formula	symmetry	method	interband imaginary permittivity ε″ at 0.75 eV
intermetallic Sc2Zn5Ag	Cmcm, no. 63	ML-r²SCAN	66
yttrium titanium germanide YTiGe2	P4/mmm, no. 123	ML-r²SCAN	38
intermetallic Mg4Ni3Cu	R-3m, no. 166	ML-r²SCAN	20
Sc5Te5As	C2/m	ML-r2SCAN+rVV10	5
V39Fe7CuRu33	P4/nbm	ML-r²SCAN	61
intermetallic MgMn3In2	Cmcm, no. 63	ML-r²SCAN	50
scandium titanium silicide ScTiSi2	Amm2, no. 38	ML-r²SCAN	32
Y7Al4ZnBiPt2	P-4m2, no. 115	ML-r²SCAN	35
Sc5SbTe4	I4/mmm, no. 139	ML-r2SCAN+rVV10	9
palladium oxide PdO	P42/mmc, no. 131	ML-r²SCAN	1.6
silver osmium palladium sulfide AgOs2Pd2S5	Cmc21, no. 36	ML-r²SCAN	12
intermetallic Ta3Ir4Zn	P2/m, no. 10	ML-r²SCAN	33
Rh3SiBi2	Cmcm, no. 63	ML-r²SCAN	49
intermetallic ScCuIn2	Cmcm, no. 63	ML-r²SCAN	35
RbBa7Ir8Pd14Rh2	P1, no. 1	ML-r²SCAN	40
Sc2TaIr3	Cmmm	ML-r²SCAN	30
intermetallic LaAl2Sn	Pnma, no. 62	ML-r²SCAN	57
intermetallic MoPt2Zn	P4/mmm, no. 123	ML-r²SCAN	55
Y4CuHf	F-43m	ML-r²SCAN	46
intermetallic TiVWCo9	R3m, no. 160	ML-r²SCAN	38
titanium magnesium palladium silicide TiMgPd2Si4	P4mm, no. 99	ML-r²SCAN	37
scandium zinc ruthenium carbide Sc4Zn3Ru6C3	P-3m1, no. 164	ML-r²SCAN	42
intermetallic NiAu4Zn5	P4/mmm, no. 123	ML-r²SCAN	31
IrCo2Zn	P4/mmm	ML-r²SCAN	53
tantalum platinum silicide Ta4PtSi	P4/mcc, no. 124	ML-r²SCAN	47
yttrium titanium tantalum silicide Y2TiTaSi2	P-4m2, no. 115	ML-r²SCAN	27
intermetallic Mg4RhAu	C2/m, no. 12	ML-r²SCAN	40
intermetallic Pt2Cu4Zn	Immm, no. 71	ML-r²SCAN	43
intermetallic LiLa3Be3Pd2	C2/m, no. 12	ML-r²SCAN	55
Ba3Pd2Mg2Zn4	P-3m1	ML-r²SCAN	45
YZrGa5Pt4Rh	Immm	ML-r²SCAN	42
barium thulium sulfide Ba2Tm3S6	C2/m, no. 12	ML-r2SCAN+rVV10	0.22